Estimates, from a fitted model

# ML-estimated bulk modulus [GPa]; ML-estimated melting point T_m [kelvin]
Mn3SiC2, 177 1700
Sn10Fe2Nb, 80 890
Ru2KO6, 81 1200
ZnGa2PtS5, 63 1400
GaTi3La3O2, 86 1700
RhEuP3, 111 1500
Er2LuO4, 149 2500
Nb2MgC, 150 2100
CaP6, 40.9 1000
Ir0.9Mn0.1O2, 293 1700
Pd2Sb, 132 1200
Al2BiMo3, 155 1600
Rh2CeAl2, 118 1700
Sc2Ca2O5, 130 2300
AuCuO2, 92 1100
ReHg2O4, 47.5 1100